ML-r2SCAN+rVV10 predicts that orthorhombic K₃NaBr₄ (Cmmm, no. 65) has a hole effective mass along c of 2.41 mₑ.

ML-r2SCAN predicts that monoclinic Nb₂V₄Mo₃ (C2/m, no. 12) has a lowest plasmon energy of 10.6 eV.

ML-r2SCAN predicts that monoclinic Ni₃Sn₂Sc (P2₁/m, no. 11) has an ε_2 at 1.25 eV excluding the intraband (Drude) term of 25.8.

ML-r2SCAN gives tetragonal Ba₂Mg₄In₃Al (P-4m2, no. 115) a R at λ = 450 nm of 55.0 %.

ML-r2SCAN gives tetragonal C₂MoSiSe₄ (I-42m, no. 121) a phonon zero-point energy E_ZP of 58.4 meV per atom.

ML-r2SCAN gives HfGa3 (Immm) a ρ_calc of 9.5 g cm⁻³.

ML-r2SCAN gives hexagonal Ti₆RhGe₂ (P-62m, no. 189) a ρ_calc of 6.12 g cm⁻³.

ML-r2SCAN+rVV10 predicts that tetragonal Yb₄SbSe₂S₃ (P4/nmm, no. 129) has a ρ_calc of 7.59 g cm⁻³.